Approximate values from a learned model:

[ML-r2SCAN] Y2Ni2Rh (C2/c): interband ε2 (3 eV) = 14.4
[ML-r2SCAN] Y2Zn16Al (R3m): interband ε2 (3 eV) = 23.6